Machine-learning estimates, not calculations

| compound | method | remark | work of separation [J/m²] |
|---|---|---|---|
| W(110)–SnO2(101) interface | ML-r2SCAN+rVV10 | this method failed a lab check: a work of adhesion's change between two substrates | 3.81 |